Calculated results with some random noise added

Formula; Symmetry; System; Method; Remark; Binding energy (positive if they attract) (between neutral defects) [eV]
α-quartz SiO2; P3_221, trigonal; complex formed by Na at an interstitial site and a C-on-Si substitution; approximate HSE06; C_Si–Na_i can rearrange into a lower defect; 1.78